Rough figures, taken from calculations and perturbed at random.

Next is Zn replacing Ge or Si at the interface between Ge and the Si(110) substrate (sheet concentration of 0.8×10¹⁴ atoms/cm²), where approximate r2SCAN meta-GGA puts the dopant segregation energy (interface minus Si bulk) at -1.0 eV.
For H at an interstitial site paired with a B-for-Si substitution in β-silicon nitride (P6₃/m, hexagonal), the approximate HSE06 hybrid DFT E_bind (Fermi energy at mid-gap, energy cost of separating the pair) is 1.3 eV.
Using approximate r2SCAN meta-GGA, we find that the free energy of solute segregation to grain boundaries for thallium in copper at 650 K is about -0.86 eV.
Next is a Sr-for-Hf substitution paired with a C-for-O substitution in ordered Hf₀.₅Zr₀.₅O₂ (Pc, monoclinic, ordered arrangement of the alloy atoms) (remark: C_O–Sr_Hf(+4) may not be converged; the host may rearrange around C_O(+4)), where approximate HSE06 hybrid DFT puts the E_bind (Fermi energy at mid-gap, energy cost of separating the pair) at 2.39 eV.
The short answer is that the approximate r2SCAN meta-GGA E_bind of the vacancy-impurity complex (attractive if > 0) for Ag-vacancy-assisted migration of Ag-site Ga in silver is about 0.0 eV.
The valence band step from the second layer to the first layer for the Al₀.₆₈₇₅In₀.₃₁₂₅P/AlP₀.₄₃₇₅As₀.₅₆₂₅ heterojunction, coherently strained to (001)-oriented GaAs, according to approximate HSE06+SOC, is -0.25 eV.
In this work, the dopant segregation energy (interface minus Si bulk) for substitutional Se on the Si site at the GaP/Si(001) interface (sheet concentration of 1.69×10¹⁴ atoms/cm²) at the approximate r2SCAN meta-GGA level is -0.17 eV.
Checked the approximate r2SCAN meta-GGA change in the band discontinuities (Si₀.₇₅Ge₀.₂₅ minus silicon) for the Si₀.₇₅Ge₀.₂₅/Si(001) heterojunction with C on an interfacial Ge or Si site (sheet concentration of 1.69×10¹⁴ atoms/cm²) (remark: the alloy is an ordered stand-in) and got 0.0 eV.
